- Ca₄Hf₂MgSi₃N₁₀ in #2: ML-r²SCAN static relative permittivity 27.0
- Na₇NbO₆ in #146, Na–Nb exchange defect, charge: 0: ML-r²SCAN energy cost of swapping two nearby atoms 2.09 eV
- V₂Fe₅Co₃Ir₂ in #5: ML-GGA-PBEsol rigidity modulus 122 GPa
- In0.3125Ga0.6875As/Al0.3125Ga0.6875As0.9375Sb0.0625 on GaAs(001): ML-HSE06 with spin–orbit coupling (remark: this method failed a lab check) valence band offset E_v(In₀.₃₁₂₅Ga₀.₆₈₇₅As) − E_v(Al₀.₃₁₂₅Ga₀.₆₈₇₅As₀.₉₃₇₅Sb₀.₀₆₂₅) 0.18 eV
- Y₃Ga₈N₁₁ in #8, T/K = 300: ML-r²SCAN monoisotopic lattice thermal conductivity 11.6 W/m-K
- monolayer GeSe/TiC(100) interface: ML-r²SCAN+rVV10 with HSE06 band edges (remark: this method failed a lab check) Schottky barrier to the conduction band 1.25 eV
- Sr₀.₅Pb₀.₅SnO₃/SrSnO₃ heterojunction (substrate: BaSn₀.₂₅Ti₀.₇₅O₃(001)): an ML model of a dielectric-dependent hybrid with spin–orbit coupling (remark: this method failed a lab check) valence band offset E_v(Sr₀.₅Pb₀.₅SnO₃) − E_v(SrSnO₃) 1.16 eV
- a-Al₁₄.₃Zr₁₁Y₆.₂Si₅.₁O₆₃.₂: ML-r²SCAN with HSE06's shift (remark: a learned potential made the glass; this method failed a lab check) predicted optical band gap E_g from the Tauc plot 5.56 eV
- ErH₂/AlSb(110): ML-r²SCAN with HSE06 band edges (remark: this method failed a lab check; 4f levels left out) Schottky barrier to the conduction band 0.76 eV
- Ca₂CdNi₆F₁₄ in #71: ML-HSE predicted band-gap energy 3.55 eV
- SrPdGeSi₂ in #107: ML-r²SCAN bulk resistivity at room temperature 22.4 μΩ cm
- ZnSTe (Te fraction 0.875)/In₀.₃₁₂₅Ga₀.₆₈₇₅As₀.₁₈₇₅Sb₀.₈₁₂₅ heterojunction (substrate: GaSb(110)): ML-HSE06 with spin–orbit coupling (remark: this method failed a lab check) conduction band offset E_c(In₀.₃₁₂₅Ga₀.₆₈₇₅As₀.₁₈₇₅Sb₀.₈₁₂₅) − E_c(ZnS₀.₁₂₅Te₀.₈₇₅) -0.61 eV
- a-Si₀.₅₂₈C₀.₂₁₃N₀.₂₅₈:H (11 at.% H, mass density 2.019 g cm⁻³): ML-r²SCAN (remark: a learned potential made the glass) low-frequency dielectric constant 8.0
- copper containing dissolved cadmium at 900 kelvin: ML-r²SCAN grain-boundary segregation free energy ΔG_seg -0.49 eV
- a-Bi₂₂.₄B₁₇.₆O₆₀: ML-r²SCAN with HSE06's shift (remark: a learned potential made the glass; this method failed a lab check) predicted optical band gap E_g from the Tauc plot 3.76 eV
- CaHfO3/BiScO3 on BaSn0.5Ge0.5O3(001): an ML model of a dielectric-dependent hybrid with spin–orbit coupling (remark: this method failed a lab check) conduction band offset E_c(BiScO₃) − E_c(CaHfO₃) -1.81 eV
- a-Ti₁₄.₅Zr₁₁.₇Al₉.₂O₆₁.₄N₃.₂: ML-r²SCAN+rVV10 (remark: a learned potential made the glass) density 4.38 g/cc
- Ba₈Rh₂F in #12: ML-r²SCAN+rVV10 Drude plasma frequency 1.58 eV
- monolayer WSSe (Se side down)/NiSi₂(110) interface: ML-r²SCAN+rVV10 with HSE06 band edges (remark: this method failed a lab check) Schottky barrier to the conduction band 1.45 eV
- Mg2Zn2TeO3 in C2: ML-HSEsol formation energy per atom -1.79 eV/atom
- Ra₄Zr₃TiO₁₂ in #123: ML-r²SCAN m_e* 0.80 m₀
- Th₄Al₂Tl₆Hg₁₈Sb₃ in #164: ML-r²SCAN+rVV10 bulk modulus B_0 50.8 GPa
- Bi₂O₃ in #60, O vacancy defect, Δμ at the growth limit of lowest defect ΔH_f: ML-r²SCAN with HSE06 band edges (remark: further charges may be stable) defect formation energy at mid-gap -0.09 eV
- NiTe₄O₁₂ in #182: ML-r²SCAN+U bulk modulus B_0 141 GPa